Approximate values from a learned model for possibly hypothetical materials (not simulated directly):

ML-DFT-r2SCAN predicts that VMnAu2 (space group P4/mmm) has a free-carrier plasma frequency of 4.23 eV.
ML-r2SCAN, from the Fermi surface predicts that Mo2ZnAlNb12 (space group Cmm2) has an average plasma frequency of 4.18 eV.
ML-DFT-r2SCAN gives Pd7Ca3As4 (space group C2/m) a free-carrier plasma frequency of 2.87 eV.
ML-DFT-r2SCAN predicts that Bi2CuTi6 (space group P-62m) has a free-carrier plasma frequency of 1.82 eV.
ML-DFT-r2SCAN gives Ir6HfSc (space group P4/mmm) a free-carrier plasma frequency of 5.76 eV.
ML-DFT-r2SCAN predicts that Ru3Ni5CoFe6Al3 (space group P-3m1) has a free-carrier plasma frequency of 3.77 eV.
ML-r2SCAN+rVV10 predicts that Sb2Cu2F11 (space group C2) has a free-carrier plasma frequency of 0.91 eV.
ML-DFT-r2SCAN gives W2EuGe2 (space group I4/mmm) a free-carrier plasma frequency of 3.34 eV.
ML-DFT-r2SCAN predicts that Pd4Y2GeSi3 (space group P-4m2) has a free-carrier plasma frequency of 5.15 eV.
ML-DFT-r2SCAN predicts that Co2GdSi2 (space group I4/mmm) has a free-carrier plasma frequency of 3.71 eV.
ML-DFT-r2SCAN predicts that YSrGe4 (space group Cmcm) has a free-carrier plasma frequency of 4.08 eV.
ML-DFT-r2SCAN predicts that Y5Ga2Ru (space group I4/mcm) has a free-carrier plasma frequency of 2.03 eV.